Machine-learning estimates, not calculations

According to surrogate HSE06, substitutional molybdenum on the hafnium site neighboring interstitial nickel in monoclinic hafnium(IV) oxide has a pairing energy (positive means attraction) for Mo$_{\mathrm{Hf}}^{+1}$ + Ni$_{\mathrm{i}}^{+1}$ → (Mo$_{\mathrm{Hf}}$–Ni$_{\mathrm{i}}$)$^{+2}$ of 0.09 eV.

According to surrogate HSE06, substitutional germanium on the silicon site neighboring substitutional indium on the silicon site in 4H-carborundum has a pairing energy (positive means attraction) for Ge$_{\mathrm{Si}}^{0}$ + In$_{\mathrm{Si}}^{-1}$ → (Ge$_{\mathrm{Si}}$–In$_{\mathrm{Si}}$)$^{-1}$ of -0.1 eV.

At the estimated HSE06 level, diffusion of interstitial nickel in tetragonal zirconium(IV) oxide (doubly positive) shows a migration barrier of 2.03 eV.

At the estimated HSE06 level, Fe on Ti's site next to Mg on Ti's site in tetragonal SrTiO3 (I4/mcm) (remark: shallow levels aren't counted) shows a (−4/−3) level relative to the valence band maximum of 3.26 eV.

At the ML-predicted HSE06 level, substitutional arsenic on the magnesium site neighboring substitutional titanium on the magnesium site in MgO (magnesium monoxide) shows a pairing energy (positive means attraction) for As$_{\mathrm{Mg}}^{+1}$ + Ti$_{\mathrm{Mg}}^{+1}$ → (As$_{\mathrm{Mg}}$–Ti$_{\mathrm{Mg}}$)$^{+2}$ of -0.03 eV.

At the ML-predicted HSE06 level, substitutional barium on the silicon site neighboring substitutional sulfur on the oxygen site in low quartz (silicon(IV) oxide) shows a pairing energy (positive means attraction) for Ba$_{\mathrm{Si}}^{-2}$ + S$_{\mathrm{O}}^{0}$ → (Ba$_{\mathrm{Si}}$–S$_{\mathrm{O}}$)$^{-2}$ of 0.94 eV.

According to surrogate HSE06, the oxygen vacancy neighboring interstitial beryllium in bixbyite diindium trioxide (#206) has a pairing energy (positive means attraction) for Fermi level at the conduction band minimum of 0.09 eV.

At the estimated HSE06 level, substitutional zinc on the boron site neighboring interstitial vanadium in h-boron nitride (#194) (remark: shallow levels aren't counted) shows a (+1/+2) level relative to the valence band maximum of 0.12 eV.

According to surrogate r2SCAN, diffusion of interstitial vanadium in cuprite red copper oxide (doubly positive) has a migration barrier of 0.58 eV.

According to surrogate HSE06, substitutional nitrogen neighboring interstitial iron in Ge (germanium) has a pairing energy (positive means attraction) for neutral defects of 1.5 eV.

At the ML-estimated HSE06 level, substitutional fluorine on the oxygen site neighboring substitutional sodium on the gallium site in beta-gallium sesquioxide (#12) shows a pairing energy (positive means attraction) for neutral defects of 4.35 eV.

According to ML-predicted HSE06, Be on Sn's site next to Te on O's site in rutile SnO2 (P42/mnm) has a pairing energy (positive means attraction) for neutral defects of 3.58 eV.

According to ML-predicted HSE06, Be on Ga's site next to Ta on Ga's site in zinc-blende GaAs (F-43m) has a pairing energy (positive means attraction) for Be$_{\mathrm{Ga}}^{-1}$ + Ta$_{\mathrm{Ga}}^{0}$ → (Be$_{\mathrm{Ga}}$–Ta$_{\mathrm{Ga}}$)$^{-1}$ of 0.07 eV.

At the ML-predicted HSE06 level, interstitial carbon neighboring interstitial potassium in AlN (aluminium nitride) shows a pairing energy (positive means attraction) for C$_{\mathrm{i}}^{-1}$ + K$_{\mathrm{i}}^{+1}$ → (C$_{\mathrm{i}}$–K$_{\mathrm{i}}$)$^{0}$ of 1.38 eV.

According to ML-predicted HSE06, substitutional nitrogen on the oxygen site neighboring substitutional zinc on the hafnium site in HfZrO$_4$ (hafnium zirconate) (#7) (an ordered alloy) has a pairing energy (positive means attraction) for neutral defects of 3.18 eV.

According to ML-predicted HSE06, substitutional fluorine on the nitrogen site neighboring substitutional tin on the gallium site in GaN (gallium mononitride) has a pairing energy (positive means attraction) for F$_{\mathrm{N}}^{0}$ + Sn$_{\mathrm{Ga}}^{+1}$ → (F$_{\mathrm{N}}$–Sn$_{\mathrm{Ga}}$)$^{+1}$ of 1.11 eV.

At the ML-estimated HSE06 level, Ca on In's site next to Zr on In's site in zinc-blende InP (F-43m) shows a pairing energy (positive means attraction) for Fermi level at the valence band maximum of 0.32 eV.

At the ML-HSE06 level, substitutional gold neighboring interstitial potassium in Si (elemental silicon) shows a pairing energy (positive means attraction) for neutral defects of 1.17 eV.

At the ML-estimated HSE06 level, As on Si's site next to Fe on Si's site in HfSiO4 (I41/amd) shows a pairing energy (positive means attraction) for neutral defects of 3.98 eV.

At the ML-HSE06 level, substitutional hafnium on the beryllium site neighboring substitutional lanthanum on the beryllium site in wurtzite beryllium monoxide (#186) shows a pairing energy (positive means attraction) for Fermi level at the valence band maximum of -1.34 eV.

According to surrogate r2SCAN, diffusion of germanium-site indium via germanium vacancies in rutile germanium(IV) oxide (net charge -5) has a migration barrier of 2.59 eV.

At the surrogate HSE06 level, substitutional oxygen neighboring interstitial nitrogen in C (carbon) (#227) shows a pairing energy (positive means attraction) for Fermi level in the middle of the gap of 4.41 eV.

At the estimated HSE06 level, substitutional niobium on the aluminum site neighboring interstitial potassium in rhombohedral lanthanum aluminium oxide shows a pairing energy (positive means attraction) for Nb$_{\mathrm{Al}}^{+1}$ + K$_{\mathrm{i}}^{+1}$ → (Nb$_{\mathrm{Al}}$–K$_{\mathrm{i}}$)$^{+2}$ of -0.02 eV.

At the ML-HSE06 level, substitutional fluorine on the oxygen site neighboring substitutional silicon on the titanium site in rutile titanium(IV) oxide (#136) (remark: shallow levels aren't counted) shows a (0/+1) level relative to the valence band maximum of 3.16 eV.

At the surrogate r2SCAN level, diffusion of interstitial antimony in ZnTe (zinc telluride) (singly negative) shows a migration barrier of 0.68 eV.

At the ML-predicted r2SCAN level, diffusion of interstitial nitrogen in GaP (gallium monophosphide) (net charge 0) shows a migration barrier of 1.33 eV.

At the surrogate HSE06 level, substitutional hafnium on the lanthanum site neighboring substitutional sodium on the lanthanum site in hexagonal lanthanum sesquioxide shows a pairing energy (positive means attraction) for Hf$_{\mathrm{La}}^{-1}$ + Na$_{\mathrm{La}}^{-2}$ → (Hf$_{\mathrm{La}}$–Na$_{\mathrm{La}}$)$^{-3}$ of 0.14 eV.

According to estimated HSE06, substitutional carbon on the aluminum site neighboring interstitial copper in corundum (aluminum(III) oxide) (remark: shallow levels aren't counted) has a (−3/−2) level relative to the valence band maximum of 7.05 eV.